Values estimated by a neural network for materials that may not exist (not first-principles results).

At the ML-r²SCAN+rVV10 with HSE06 band edges level, CuPd(110) in contact with MgGa2O4(001) shows an electron barrier of 1.87 eV.
According to ML-r²SCAN with HSE06 band edges, a TaV2/CdTe(001) stack (remark: this method failed a lab check) has an electron barrier of 0.49 eV.